Neural-network predictions (not first-principles results).

Crystal, Space group, Theory, Estimated electronic band gap [eV]
TlLaTh₂O₆, #11, ML-HSE06 hybrid DFT, 3.25
YZrTa4Ga4, P-3m1, ML-HSE06 hybrid DFT, 0.00
MgSiO₃, #62, ML-DD-r2SCANH with spin-orbit coupling, 9.68
ZrMnNb₂, #62, ML-HSE06 hybrid DFT, 0.00
Rb₂Hg(CN)₄, #227, ML-HSE06 hybrid DFT, 6.82
Ca₃La₆Cu₃AsS₁₂, #63, ML-HSE06 hybrid DFT, 1.43
Bi7SbTi6O24, R3, ML-HSE06 hybrid DFT, 3.28
AgCuSiS3, Cc, ML-HSE06 hybrid DFT, 2.38